Estimates from a network trained on simulations (not first-principles results)

PbF₂ (space group I4₁/a, tetragonal) by an ML model of an optimally tuned hybrid -> estimated energy band gap 6.8 eV